Machine-learning estimates, not calculations

Compound	Symmetry	Case	Functional	Result
alpha-Al₂O₃	-	complex of K at the Al position and the Al vacancy (KAl–VAl)	ML-estimated HSE06 hybrid DFT	binding energy (positive if they attract) (K_Al(-1) + v_Al(-2) → K_Al–v_Al(-3)) 1.56 eV
beta-Ga2O3	C2/m	As on Ga's site next to interstitial Ga	ML-estimated HSE06 hybrid DFT	binding energy (positive if they attract) (As_Ga(0) + Ga_i(+3) → As_Ga–Ga_i(+3)) 0.92 eV
AlAs	F-43m	O migration by the vacancy mechanism, zinc-blende, on As's site, paired with a vacancy of As, charge +2	ML-r2SCAN meta-GGA	migration barrier 2.57 eV
zinc-blende GaP	F-43m	La on Ga's site next to interstitial Cl	ML-estimated HSE06 hybrid DFT	binding energy (positive if they attract) (La_Ga(0) + Cl_i(+1) → La_Ga–Cl_i(+1)) 0.4 eV